Task: estimate the ML-r2SCAN+rVV10 result for monolayer BiOBr on Au(110).
Answer: unrelaxed work of separation 0.45 J/m²

Q: What does ML-r2SCAN give for the NiMo2S4F2(0001) surface (P-3m1)?
A: The ionization energy is 6.19 eV.

Q: What does ML-r2SCAN give for Pt3Ir3Cu (P-4)?
A: The formation energy is 0.02 eV/atom.

Q: What does ML-r2SCAN+rVV10 give for tin disulfide (0001) (P-3m1) covered by SrAs(10-10) (P-62m) (remark: this method failed a lab check)?
A: The work of separation is 0.94 J/m².

Task: estimate the ML-RPBE result for the (221) surface of Hf-Co-Ni compound Hf3Co8Ni4 (Fm-3m).
Answer: adsorption energy of C by RPBE 1.11 eV

Q: What does ML-r2SCAN give for Zn2RuON2 (P2_1)?
A: The formation energy is -0.38 eV/atom.

Q: What does ML-r2SCAN give for the (101) surface of Tl2HgSe2 (thallium mercury selenide) (Pbam) (from the bulk band edges)?
A: The ionization energy is 4.43 eV.

Q: What does ML-r2SCAN+rVV10 give for a neutral Hg vacancy in Zr3TiHg4Se8 (I-43m) (Hg-rich)?
A: The formation energy is 0.16 eV.

Q: What does ML-r2SCAN+rVV10 give for a two-layer AgC2O2H2Se2Cl slab (remark: this method failed a lab check)?
A: The work of separation is 0.312 J/m².

Q: What does ML-r2SCAN+U give for the Ni–V antisite pair in NiVO4 (nickel vanadium oxide) (C2/m) (charge: 0)?
A: The energy to exchange two nearby atoms is 1.10 eV.

Q: What does ML-r2SCAN+rVV10 give for monolayer molybdenum ditelluride/zirconium(0001)?
A: The unrelaxed work of separation is 1.67 J/m².

Task: estimate the ML-HSE06 with spin–orbit coupling result for a Zn0.375Cd0.625S/Al0.75Ga0.25As0.9375Sb0.0625 heterostructure, pseudomorphic on GaAs(110) (remark: this method failed a lab check).
Answer: hole barrier from the first layer into the second -1.36 eV

Task: estimate the ML-r2SCAN result for Zr2RhAl (Amm2).
Answer: plasma frequency 3.54 eV

Q: What does ML-r2SCAN+rVV10 give for a neutral Zn vacancy defect in Sc5Zn5In5Te8Se12 (P4mm) (Zn-rich chemical potentials)?
A: The formation energy is 1.95 eV.

Task: estimate the ML-r2SCAN+U+rVV10 result for RbNaPuCl6 (rubidium sodium plutonium chloride) (P-31c).
Answer: formation energy -2.13 eV/atom

Q: What does ML-r2SCAN give for Bi4GaTe (bismuth gallium telluride) (Pnma)?
A: The estimated band gap is 0.00 eV.